# Estimates from a network trained on simulations for real and hypothetical materials

compound; symmetry; case; method; remark; result
Sr3ScSb3; P21/c, monoclinic; point defect W(Sb), at the defect's most favorable μ limit; ML-r²SCAN+rVV10 with HSE06 band edges; further charges may be stable; formation energy ΔEf with the Fermi level at the center of the bandgap 3.71 eV
RbNdO2; R-3m; Rb vacancy, in the growth that favours it most; ML-r²SCAN with HSE06 band edges; further charges may be stable; formation energy ΔEf with the Fermi level at the center of the bandgap -0.26 eV
YAl7N8; Cm, monoclinic; point defect C(N), at the defect's most favorable μ limit; ML-r²SCAN with HSE06 band edges; further charges may be stable; formation energy ΔEf with the Fermi level at the center of the bandgap 1.18 eV
Ca2Hf7O16; R-3, rhombohedral; point defect F(O), at the defect's most favorable μ limit; ML-r²SCAN with HSE06 band edges; further charges may be stable; formation energy ΔEf with the Fermi level at the center of the bandgap -1.12 eV
Cu2ZnSiTe4; I-42m; Sb on Si's site, in the growth that favours it most; ML-r²SCAN+rVV10 with HSE06 band edges; further charges may be stable; formation energy ΔEf with the Fermi level at the center of the bandgap 1.15 eV
Ga2Al4O9; P-3c1, trigonal; point defect H(i); an ML model of the study of a defect (r²SCAN, against HSE06's band edges); further charges may be stable; E_form (mid-gap Fermi level, growth conditions favoring the defect) 1.50 eV
Hf2N2S; P-3m1, trigonal; point defect N(S), at the defect's most favorable μ limit; ML-r²SCAN with HSE06 band edges; further charges may be stable; formation energy ΔEf with the Fermi level at the center of the bandgap 2.34 eV
Na2MgGeS4; I-4; Mg on Na's site, in the growth that favours it most; ML-r²SCAN with HSE06 band edges; further charges may be stable; formation energy ΔEf with the Fermi level at the center of the bandgap 0.64 eV
tungsten sulfoselenide; P-6m2, hexagonal; point defect C(S), at the defect's most favorable μ limit; ML-r²SCAN+rVV10 with HSE06 band edges; further charges may be stable; formation energy ΔEf with the Fermi level at the center of the bandgap 2.55 eV
Ba3Sn2O5S2; I213; S on Sn's site, in the growth that favours it most; ML-r²SCAN with HSE06 band edges; further charges may be stable; formation energy ΔEf with the Fermi level at the center of the bandgap 3.27 eV
zinc-blende boron antimonide; -; point defect H(i); an ML model of the study of a defect (r²SCAN+rVV10, against HSE06's band edges); further charges may be stable; E_form (mid-gap Fermi level, growth conditions favoring the defect) 2.35 eV
tritin tetroxide; P21/c, monoclinic; point defect Fe(Sn); an ML model of the study of a defect (r²SCAN+rVV10, against HSE06's band edges); further charges may be stable; E_form (mid-gap Fermi level, growth conditions favoring the defect) 1.05 eV
CdSnAsP; I212121, orthorhombic; point defect Sc(i); an ML model of the study of a defect (r²SCAN+rVV10, against HSE06's band edges); further charges may be stable; E_form (mid-gap Fermi level, growth conditions favoring the defect) 2.46 eV
ScPdSb; F-43m, cubic; point defect N(Sb), at the defect's most favorable μ limit; ML-r²SCAN with HSE06 band edges; further charges may be stable; formation energy ΔEf with the Fermi level at the center of the bandgap 4.86 eV
GaAl3O6; P-1, triclinic; point defect Li(Ga); an ML model of the study of a defect (r²SCAN, against HSE06's band edges, with one trapped carrier's self-interaction removed); further charges may be stable; E_form (mid-gap Fermi level, growth conditions favoring the defect) 2.27 eV
Ag5AlS4; P21, monoclinic; point defect P(S), at the defect's most favorable μ limit; ML-r²SCAN with HSE06 band edges; further charges may be stable; formation energy ΔEf with the Fermi level at the center of the bandgap 1.10 eV